Neural-network predictions for known or invented materials (not first-principles results):

[ML-r²SCAN] nickel-cobalt-boron glass (58 at.% Ni, 21 at.% Co and 21 at.% B) (remark: a learned potential made the glass): ΔE_form = 0.0 eV/atom
[ML-r²SCAN+rVV10] amorphous Si34.7Y4.7O29.1N31.5 (remark: a learned potential made the glass): ΔE_form = -2.0 eV/atom
[ML-r²SCAN+rVV10] amorphous (SiO2)0.649(B2O3)0.247(Al2O3)0.052(BaO)0.052 (remark: a learned potential made the glass): ΔE_form = -2.8 eV/atom
[ML-r²SCAN+rVV10] amorphous silver-niobium-selenium (25 at.% Ag, 19 at.% Nb and 56 at.% Se) (remark: a learned potential made the glass): ΔE_form = -0.4 eV/atom
[ML-r²SCAN+rVV10] amorphous W20.8Pb8.5O70.8 (remark: a learned potential made the glass): ΔE_form = -2.2 eV/atom
[ML-r²SCAN+rVV10] amorphous tantalum-gallium-tellurium-selenium (34 at.% Ta, 4 at.% Ga, 10 at.% Te and 52 at.% Se) (remark: a learned potential made the glass): ΔE_form = -0.7 eV/atom
[ML-r²SCAN+rVV10] amorphous Al18.9Sn11Ga7.9O62.2 (remark: a learned potential made the glass): ΔE_form = -2.5 eV/atom
[ML-r²SCAN+rVV10] amorphous K18.5Hf17.1B8.4O56 (remark: a learned potential made the glass): ΔE_form = -3.0 eV/atom
[ML-r²SCAN+rVV10] amorphous nickel-hydrogen (65 at.% Ni and 35 at.% H, 2.201 g/cc) (remark: a learned potential made the glass): ΔE_form = 0.2 eV/atom
[ML-r²SCAN+rVV10] amorphous Si81Hf19 oxynitride with 20% N (remark: a learned potential made the glass): ΔE_form = -2.6 eV/atom
[ML-r²SCAN+rVV10] amorphous Al33.1Mg6.6Y1.7O58.7 (remark: a learned potential made the glass): ΔE_form = -3.2 eV/atom
[ML-r²SCAN+rVV10] amorphous Hf31.2Sc5.4Zr1.9O35.6N25.8 (remark: a learned potential made the glass): ΔE_form = -2.9 eV/atom
[ML-r²SCAN+rVV10] amorphous indium-tellurium-selenium (5 at.% In, 51 at.% Te and 44 at.% Se) (remark: a learned potential made the glass): ΔE_form = 0.0 eV/atom
[ML-r²SCAN+rVV10] amorphous Hf83Ge8Zn9 oxide (remark: a learned potential made the glass): ΔE_form = -3.4 eV/atom
[ML-r²SCAN+rVV10] amorphous La54Si46 oxynitride with 46% N (remark: a learned potential made the glass): ΔE_form = -2.5 eV/atom
[ML-r²SCAN+rVV10] amorphous scandium-selenium-sulfur (16 at.% Sc, 10 at.% Se and 74 at.% S) (remark: a learned potential made the glass): ΔE_form = -0.5 eV/atom